Machine-learning estimates, not calculations

zinc blende InP (F-43m), Sc_In–V_In complex; ML-estimated DFT-HSE06 (remark: shallow levels aren't counted); (3-/2-) thermodynamic transition level above the valence band edge: 1.02 eV
Ge-I, Pt_Ge–Sb_Ge complex; ML-estimated DFT-HSE06; binding energy of the complex for (Pt_Ge–Sb_Ge)^1- formed from Pt_Ge^2- + Sb_Ge^1+ (energy cost of separating the pair): 0.71 eV
zinc blende Si0.5Ge0.5, Sn_Ge–Mn_i complex, alloy with ordered site occupancy; estimated DFT-HSE06 (remark: shallow levels aren't counted); (0/1+) thermodynamic transition level below the conduction band edge: 0.25 eV
hexagonal AlN (aluminum nitride) (P63mc), interstitial Ge (Ge_i) diffusion, wurtzite, doubly negative; surrogate DFT-r2SCAN; migration barrier: 1.66 eV
monoclinic HfO2 (P21/c), Te_O–F_i complex; estimated DFT-HSE06; binding energy of the complex for (Te_O–F_i)^3- formed from Te_O^2- + F_i^1- (energy cost of separating the pair): 0.6 eV
β-Ga2O3, Na dopant on a Ga site complexed with an interstitial vanadium atom; estimated DFT-HSE06 (remark: shallow levels aren't counted); (2+/3+) thermodynamic transition level above the valence band edge: 0.18 eV
4H-SiC, Pd_C–C_i complex; estimated DFT-HSE06 (remark: shallow levels aren't counted); (0/1+) thermodynamic transition level below the conduction band edge: 1.73 eV
cubic In2O3, Al_In–Ni_i complex; ML-estimated DFT-HSE06; binding energy of the complex for Fermi level at the conduction band minimum (energy cost of separating the pair): 0.35 eV
CuAu-I ordered In0.5Ga0.5As, Mg_In–Si_As complex, alloy with ordered site occupancy; ML-DFT-HSE06; binding energy of the complex for (Mg_In–Si_As)^2- formed from Mg_In^1- + Si_As^1- (energy cost of separating the pair): -0.6 eV
diamond cubic Si (Fd-3m), O on Si's site next to Sn on Si's site; ML-predicted DFT-HSE06; binding energy of the complex for neutral defects (energy cost of separating the pair): 0.79 eV
2H-WSe2, Re_W–Si_W complex; ML-DFT-HSE06; binding energy of the complex for (Re_W–Si_W)^0 formed from Re_W^1+ + Si_W^1- (energy cost of separating the pair): 0.37 eV
wurtzite ZnO, Ge_Zn–Ti_Zn complex; ML-predicted DFT-HSE06 (remark: shallow levels aren't counted); (2+/4+) thermodynamic transition level above the valence band edge: 1.47 eV